# Output of a DFT surrogate for known or invented materials (not calculations)

With ML-r²SCAN, we obtain for YNb4Cu9Ru2O17 (space group Amm2) a plasma frequency of 1.09 eV.
Calculations on the (3 2 1) facet of Ca4MgPdSi2 (space group I4/mcm) with ML-r²SCAN yield a work function of 2.94 eV.
Calculations on a vacant phosphorus site (VP) in Ba3(BO3)P (space group P63/mmc) with ML-r2SCAN with HSE06 band edges (remark: further charges may be stable) yield a transition level above valence band (+1/0) of 2.17 eV.
With ML-r²SCAN, we obtain for In8Al16O35(CO) (space group P1) a formation energy of -2.70 eV/atom.
Calculations on Hf3O(PO4)3 (space group P21/m) with ML-r2SCAN+U yield a mean electron effective mass of 4.4 m_e.
With ML-r2SCAN with HSE06 band edges, we obtain for the LaNi3–AlGaN2(000-1) interface (remark: this method failed a lab check) an electron barrier of 2.29 eV.
With ML-r2SCAN+rVV10, we obtain for melt-quenched amorphous In0.9Hf0.1O1.55 (remark: a learned potential made the glass) a density of 7.19 g/cm³.
Calculations on melt-quenched amorphous In0.69W0.19Ga0.12O1.785 with ML-r2SCAN+rVV10 (remark: a learned potential made the glass) yield a Young's modulus of 92 GPa.
With ML-r²SCAN, we obtain for In6Sn5 (space group Ia-3d) a shear modulus of 7.2 GPa.
Calculations on a-Ti0.48Ca0.45Mo0.07 with ML-r²SCAN (remark: a learned potential made the glass) yield a density of 2.76 g/cm³.
Calculations on nitrogen incorporated on the oxygen sublattice (NO) in Ca11Al14O32 (space group C2) with ML-r2SCAN with HSE06 band edges (remark: further charges may be stable) yield a transition level above valence band (+1/0) of 0.66 eV.
Calculations on the interface of BiSc0.5Lu0.5O3 with La0.5Y0.5ScO3, strained to SrTiO3 (001) with an ML model of a dielectric-dependent hybrid+SOC (remark: this method failed a lab check) yield an electron barrier from the first layer into the second of 1.87 eV.
With ML-r2SCAN+rVV10, we obtain for C8Li36N4O16P4 (space group P-1) a mean electron effective mass of 3.4 m_e.
With ML-r²SCAN, we obtain for the (1 0 -1) facet of CaMn5FeGe3 (space group P21/m) a work function of 3.52 eV.
With ML-r2SCAN with HSE06 band edges, we obtain for Co on Cu's site in YCuTeS (space group P21/c) (remark: further charges may be stable) a transition level above valence band (+1/0) of 0.48 eV.
With ML-LDA, we obtain for V2Sb (space group P4/nmm) a formation energy of -0.15 eV/atom.